These calculated values have been blurred a little, so none is exact

{"compound": "monoclinic HfO₂", "system": "copper–barium defect pair (Cuᵢ–Ba_{Hf})", "method": "approximate HSE06", "(0/-1) thermodynamic transition level above the valence band edge [eV]": 2.61}
{"compound": "cubic ZnS (zinc sulfide)", "space_group": "F-43m", "system": "vacancy-assisted diffusion of substitutional copper on zinc sites, zinc-blende, charge state -3", "method": "approximate r²SCAN", "remark": "The guest and the vacancy have formal charges of one sign, so they may repel, and be kept together only by the definition", "migration barrier for 3D percolation [eV]": 0.76}
{"compound": "zinc-blende InP", "space_group": "F-43m", "system": "phosphorus–beryllium defect pair (P_{In}–Be_{In})", "method": "approximate HSE06", "binding energy of the complex for neutral defects (> 0 is attractive) [eV]": 1.19}
{"compound": "monoclinic InGaZnO₄ (indium gallium zinc oxide)", "space_group": "P2/m", "system": "zinc–lithium defect pair (Zn_{Ga}–Li_{Zn}), atomically ordered alloy", "method": "approximate HSE06", "binding energy of the complex for (Li_{Zn}–Zn_{Ga})⁺¹ from Li_{Zn}⁺¹ + Zn_{Ga}⁰ (> 0 is attractive) [eV]": -0.25}
{"compound": "wurtzite GaN", "space_group": "P63mc", "system": "Fe on Ga's site next to interstitial Be", "method": "approximate HSE06", "binding energy of the complex for (Fe_{Ga}–Beᵢ)⁺² from Fe_{Ga}⁰ + Beᵢ⁺² (> 0 is attractive) [eV]": 0.09}
{"compound": "wurtzite AlN", "system": "scandium–carbon defect pair (Sc_{Al}–C_{N})", "method": "approximate HSE06", "binding energy of the complex for (C_{N}–Sc_{Al})⁺³ from C_{N}⁺³ + Sc_{Al}⁰ (> 0 is attractive) [eV]": 0.65}
{"compound": "cubic AlAs (aluminum arsenide)", "space_group": "F-43m", "system": "Cᵢ diffusion, zinc-blende, charge state 0, unpaired electrons: 2", "method": "approximate HSE06", "remark": "The search reached its limit of time before it had tried every likely hop, so a lower path is likelier than usual; If the spin changes on the way, to 0 unpaired electrons, the barrier in r2SCAN could be as low as 0.93 eV; If the spin changes on the way, to 0 unpaired electrons, the barrier in HSE06 could be as low as 0.80 eV", "migration barrier for 3D percolation [eV]": 1.63}
{"compound": "4H-SiC", "space_group": "P6₃mc", "system": "complex of a vanadium atom occupying a silicon lattice site and a fluorine atom occupying a carbon lattice site", "method": "approximate HSE06", "remark": "at or just beyond a band edge in HSE06", "(-1/-2) thermodynamic transition level above the valence band edge [eV]": 3.15}